Neither calculated nor measured, every value below is a machine-learned model's estimate of what the named method would find. Some random noise has been added.

In ML-predicted HSE06, the E_bind (neutral defects, energy released on pairing) associated with a nearest-neighbor Ta(Ca)–S(F) pair in calcium fluoride (CaF2) (Fm-3m) is 6.8 eV.
This section concerns an extra Ni atom on the monolayer paired with S substituting for Mo at nearest-neighbour distance in 1L MoTe2 (remark: all defects neutral), whose pairwise binding energy in ML-predicted HSE06 is 2.54 eV.
System: C on Hf's site next to Mg on Hf's site in HfSiO4 (I41/amd); functional: ML-predicted HSE06; complex binding energy (neutral defects, isolated defects minus complex): about 1.56 eV.
Applied to a chlorine–fluorine defect pair (ClTe–FTe) in zinc telluride (ZnTe), ML-predicted HSE06 gives the E_bind (energy released on pairing) for neutral pair from neutral constituents as 0.52 eV.
Here the pairing energy (isolated defects minus complex) for neutral pair from neutral constituents for a nearest-neighbor Na_C–Zr_C pair in diamond (C) is given by ML-predicted HSE06 as 4.8 eV.
For reference, the ML-predicted HSE06 pairwise binding energy for C on the W sublattice with the Pd adatom as its nearest neighbour in 1L WS2 (remark: all defects neutral) is 3.5 eV.
The short answer is that the ML-predicted HSE06 defect-defect binding energy for the Nb_Te substitutional defect adjacent to the Sb-on-Mo substitution in 1L MoTe2 (remark: all defects neutral) is 1.7 eV.
Turning to the Sc_Zr-Ag_Zr complex in zirconium silicate (I4₁/amd, No. 141), the ML-predicted HSE06 binding energy (positive if they attract) (between neutral defects) amounts to about 0.3 eV.
When F on As's site next to F on As's site in zinc-blende GaAs (F-43m) is treated with ML-predicted HSE06, the binding energy (positive if they attract) (between neutral defects) is 0.93 eV.
The ML-predicted HSE06 data give the pair binding energy for neutral defects (energy released on pairing) for an Al_{i}-C_{F} pair in fluorite CaF2 as 4.25 eV.
With the ML-predicted HSE06 functional, the E_bind (neutral defects, isolated defects minus complex) for the Cr-Ta pair (Cr_Zn–Ta_Zn) in zinc oxide works out to 0.41 eV.
When a defect pair of gold at an interstitial site and a substitutional nickel impurity at the zinc site in ZnTe is treated with ML-predicted HSE06, the binding energy of the complex for neutral defects (isolated defects minus complex) is 2.17 eV.
Result for a complex of a vanadium interstitial defect and a N interstitial defect in 2H-MoS₂, ML-predicted HSE06 level, Eb for neutral pair from neutral constituents (isolated defects minus complex): about 3.01 eV.
